Learned estimates of DFT results for materials that may not exist.

RuIn3(101) covered by As2O5(101) was studied in ML-r2SCAN+rVV10 with HSE06 band edges, where its valence-band offset (As2O5 minus RuIn3) equals -3.08 eV.
C25H35NO4 (P1) was studied in ML-r2SCAN+rVV10, where its electron effective mass equals 11.1 m₀.
Within ML-r2SCAN+rVV10, GaNiCu2S4 (I-42m, #121) is found to have an average linear thermal expansion coefficient at 300 K of 7.8 ×10⁻⁶ K⁻¹.
Within ML-r2SCAN+rVV10, C4H12BrN (P-1) is found to have a ΔH_f of -0.26 eV per atom.
non-crystalline aluminum hafnium oxynitride (Hf/(Al+Hf) = 0.09, N/(N+O) = 0.05) was studied in ML-r2SCAN (remark: a learned potential made the glass), where its total dielectric constant (electronic + ionic) equals 9.6.
Within ML-r2SCAN+rVV10 with HSE06 band edges, ScAuSn(110) covered by RbLuS2(10-11) is found to have a valence-band offset (RbLuS2 minus ScAuSn) of -2.69 eV.
Within ML-r2SCAN, a Pb7SiO16(105) slab (Immm, #71) is found to have a γ_surf of 0.77 J/m².
a-Zr0.62Al0.38 was studied in ML-r2SCAN (remark: a learned potential made the glass; the modulus is about 15% above a fully relaxed glass's), where its Young's modulus E equals 102 GPa.